These calculated values have been blurred a little, so none is exact

Within approximate HSE06, the O monovacancy immediately neighbouring Y on the Ti sublattice in anatase TiO2 (remark: Y_Ti–v_O(+1) is lower with its parts further apart) is found to have a transition level above valence band (+2/+1) of 1.05 eV.
Within approximate HSE06, a Mg_Sc substitution paired with substitutional zirconium on the scandium sublattice in bixbyite Sc2O3 is found to have a thermodynamic charge transition level (+1/0) from the valence band of 0.17 eV.
Within approximate HSE06, the first-neighbour pair formed by a vacancy on the Zn sublattice and a single Zn vacancy in zinc-blende ZnS (remark: v_Zn–v_Zn(+1) can rearrange into a lower defect; the host may rearrange around v_Zn–v_Zn(+1); v_Zn–v_Zn(0) can rearrange into a lower defect; v_Zn–v_Zn can rearrange into a lower defect) is found to have a +1/0 level relative to the VBM of 0.61 eV.
Within approximate HSE06, Si substituting for Al and the N vacancy on neighbouring sites in 2H-AlN is found to have a E(+1/0) − E_VBM of 4.14 eV.
Within approximate HSE06, one Lu atom in place of a host Hf atom with the Cu_i defect as its nearest neighbour in monoclinic HfO2 is found to have a E(+2/+1) − E_VBM of 0.53 eV.
Within approximate HSE06, Si replacing a Hf atom in HfSiO4 [I41/amd] (remark: the host may rearrange around Si_Hf(+2)) is found to have a +2/+1 thermodynamic level (from VBM) of 0.89 eV.
Within approximate HSE06, a carbon atom occupying a silicon site next to a vacancy on the silicon site in β-Si3N4 (remark: C_Si–v_Si(+1) can rearrange into a lower defect; the host may rearrange around C_Si–v_Si(+1); C_Si–v_Si can rearrange into a lower defect) is found to have a location of ε(+1/0) above the valence band edge of 0.34 eV.
Within approximate HSE06, one Ga atom in place of a host Sb atom directly beside the Sb vacancy in zinc-blende GaSb (remark: Ga_Sb–v_Sb(-3) can rearrange into a lower defect; the host may rearrange around Ga_Sb–v_Sb(-3); Ga_Sb–v_Sb can rearrange into a lower defect) is found to have a thermodynamic charge transition level (-1/-3) from the valence band of 0.68 eV.
Within approximate HSE06, the N vacancy in the first coordination shell of Si on the B sublattice in h-BN [P63/mmc] is found to have a position of the +2/+1 level above the VBM of 0.9 eV.
A La_Zr substitution in HfZrO4 [Pc] (an ordered alloy) was studied in approximate HSE06 (remark: the host may rearrange around La_Zr(+1)), where its transition level for +1/0 relative to the VBM equals 0.46 eV.
Al on Ga's site next to N on O's site in monoclinic Ga2O3 was studied in approximate HSE06 (remark: Al_Ga–N_O(+4) has rearranged away from the named sites; Al_Ga–N_O(+3) has rearranged away from the named sites; the host may rearrange around Al_Ga–N_O(+4)), where its +4/+3 level relative to the VBM equals 0.93 eV.
A nearest-neighbor pair of substitutional Ge on the Al sublattice and C in place of one O atom in α-Al2O3 was studied in approximate HSE06, where its thermodynamic charge transition level (0/-1) from the valence band equals 4.32 eV.
A nearest-neighbor pair of a fluorine atom at an interstitial site and an Al_Si substitution in α-quartz SiO2 was studied in approximate HSE06 (remark: Al_Si–F_i(0) can rearrange into a lower defect; Al_Si–F_i can rearrange into a lower defect), where its transition level above valence band (0/-1) equals 2.46 eV.
Within approximate HSE06, a complex of a boron atom occupying a beryllium site and the oxygen vacancy in wurtzite BeO (remark: B_Be–v_O can rearrange into a lower defect) is found to have a transition level above valence band (+1/-1) of 6.37 eV.
Within approximate HSE06, Al at a site normally held by Sn and an empty O lattice site on neighbouring sites in tetragonal rutile SnO2 is found to have a location of ε(+2/+1) above the valence band edge of -0.59 eV.
N substituting for O next to a V_Mg vacancy in rock-salt MgO was studied in approximate HSE06 (remark: N_O–v_Mg can rearrange into a lower defect), where its transition level above valence band (+1/-1) equals 1.94 eV.
A complex of calcium replacing an yttrium atom and zirconium on the yttrium site in C-type Y2O3 was studied in approximate HSE06, where its energy of the +1/0 transition above the valence band top equals 0.52 eV.
Within approximate HSE06, Ge on Si's site next to vanadium (V, which isn't a vacancy) on Si's site in 4H-SiC [P63mc] is found to have an E(0/−1) - E_VBM of 2.34 eV.
The O_i-O_i pair in monoclinic ZrO2 [P21/c] was studied in approximate HSE06 (remark: O_i–O_i(0) is lower with its parts further apart), where its 0/-2 ionization level above the VBM equals 1.75 eV.
Within approximate HSE06, a single Te atom replacing P and substitutional Te on the P site on neighbouring sites in zinc-blende GaP (remark: the host may rearrange around Te_P–Te_P(0)) is found to have a position of the +2/0 level above the VBM of 2.05 eV.
Within approximate HSE06, Sn on Si's site next to interstitial C in diamond cubic Si [Fd-3m] is found to have a transition level above valence band (0/-1) of 0.85 eV.
Within approximate HSE06, In occupying one Ga site next to an interstitial N atom in wurtzite GaN [P63mc] is found to have a position of the +2/+1 level above the VBM of 0.72 eV.
Within approximate HSE06, a nearest-neighbor pair of substitutional Y on the Ge sublattice and P at a Ge site in α-quartz GeO2 [P3121] is found to have a ε(+1/0) above the valence band maximum of 1.48 eV.
C on O's site next to Zn on In's site in cubic In2O3 was studied in approximate HSE06 (remark: C_O–Zn_In(+5) may not be converged), where its ε(+5/+3) − E_V equals 2.16 eV.
Within approximate HSE06, the nearest-neighbour configuration of P substituting for Te and a vacancy on the Cd sublattice in zinc-blende CdTe (remark: the host may rearrange around P_Te–v_Cd(+1); the host may rearrange around P_Te–v_Cd(-1); P_Te–v_Cd can rearrange into a lower defect) is found to have a position of the +1/-1 level above the VBM of 0.98 eV.
Substitutional Be on the C sublattice next to a N_C substitution in diamond (C) was studied in approximate HSE06, where its transition level above valence band (+1/0) equals 0.44 eV.
A lanthanum atom occupying a calcium site next to a hydrogen interstitial in fluorite CaF2 was studied in approximate HSE06 (remark: La_Ca–H_i(+2) is lower with its parts further apart), where its +2/0 charge-state transition energy above the VBM equals 5.08 eV.
Within approximate HSE06, Cu on Ga's site next to Mg on Ga's site in zinc-blende GaAs is found to have a ε(-1/-2) referenced to the valence band edge of 0.4 eV.
One N atom in place of a host Te atom as a nearest neighbour of P at a site normally held by Te in ZnTe [F-43m] was studied in approximate HSE06 (remark: the host may rearrange around N_Te–P_Te(+2)), where its +2/-2 charge-state transition energy above the VBM equals 0.06 eV.